Surrogate-model predictions for materials that may not exist.

When In2NiBa (space group Cmcm) is calculated with ML-r2SCAN, the bare plasma frequency ω_pl is 3.63 eV.
When Ga2ZnNi3 (space group P-6m2) is calculated with ML-r²SCAN, from the Fermi surface, the average plasma frequency is 5.72 eV.
We ran ML-r2SCAN on GaZn12AlMg2 (space group P-3m1) and found that its bare plasma frequency ω_pl is 7.46 eV.
We ran ML-r2SCAN on PdIr2Co5 (space group Amm2) and found that its bare plasma frequency ω_pl is 4.67 eV.
When Pt7Ru7OsIn14Ac3 (space group C2/m) is calculated with ML-r2SCAN, the bare plasma frequency ω_pl is 2.56 eV.
When Pb2Ir2O7 (space group Fd-3m) is calculated with ML-r2SCAN, the bare plasma frequency ω_pl is 1.80 eV.
When Y2Si4Ni2SnIr5 (space group P1) is calculated with ML-r2SCAN, the bare plasma frequency ω_pl is 2.59 eV.
When Y3In10Pd18Au5 (space group Cmmm) is calculated with ML-r2SCAN, the bare plasma frequency ω_pl is 4.00 eV.
When Co2VSi (space group Fm-3m) is calculated with ML-r2SCAN, the bare plasma frequency ω_pl is 3.27 eV.
We ran ML-r2SCAN on Mg5Y4La (space group P4/mmm) and found that its bare plasma frequency ω_pl is 2.85 eV.
When Al3CoTi2 (space group P4/mmm) is calculated with ML-r2SCAN, the bare plasma frequency ω_pl is 3.37 eV.
When MnMg14Y (space group P42/nnm) is calculated with ML-r2SCAN, the bare plasma frequency ω_pl is 4.29 eV.